{"formula": "BaF8MnZn2", "sg": "P-3", "xc": "ML-r2SCAN", "elastic modulus c12 [GPa]": 45}
{"formula": "F8Ir4O7Ti2", "sg": "P3m1", "xc": "ML-r2SCAN+U", "separation of the two highest valence bands in the VBM spin channel [eV]": 0.024}